Rough figures, taken from calculations and perturbed at random

approximate HSE06 gives the nearest-neighbour configuration of In at a site normally held by Hf and a single Ba atom replacing Hf in monoclinic HfO2 a binding energy (positive if they attract) (Fermi level at the conduction band's bottom) of 0.28 eV.

approximate HSE06 gives B at a site normally held by Ge and the B-on-Ge substitution on neighbouring sites in germanium a binding energy for E_F pinned at the valence band's top of -0.71 eV.

approximate HSE06 gives Sn on the Si site next to a F_i interstitial in diamond cubic Si a binding energy (positive if they attract) (Sn_Si(0) + F_i(+1) → Sn_Si–F_i(+1)) of 0.05 eV.

approximate HSE06 gives substitutional F on the O site and one Y atom in place of a host Zr atom on neighbouring sites in Hf0.5Zr0.5O2 in hafnia's polar orthorhombic form, with Hf and Zr in alternate (001) planes a neutral binding energy of 5.41 eV.